Estimates for ideal, clean interfaces

compound, theory, work of separation (WoS) [J/m^2]
Mo3Si(100) with a LuPd(110) overlayer, ML-r²SCAN+rVV10, 3.43
PdGa(100) with a HoHg(100) overlayer, ML-r²SCAN+rVV10, 2.87
Pd3Sn(111) with a LaB6(111) overlayer, ML-r²SCAN+rVV10, 2.62
Mo3B2(201) with a cubic TaN(100) overlayer, ML-r²SCAN+rVV10, 3.36